| Crystal | Theory | Remark | Mean number of nearest neighbours around a cation |
|---|---|---|---|
| 82.4HfO2·11.8Lu2O3·5.9P2O5 glass | ML-r2SCAN+rVV10 | a learned potential made the glass | 6.10 |
| amorphous Nb58Ta42 oxide | ML-r2SCAN+rVV10 | a learned potential made the glass | 5.57 |
| amorphous Co38Nb38Zr24 oxide | ML-r2SCAN+rVV10 | a learned potential made the glass | 5.59 |
| amorphous Al79La21 oxynitride with 32% N | ML-r2SCAN+rVV10 | a learned potential made the glass | 4.73 |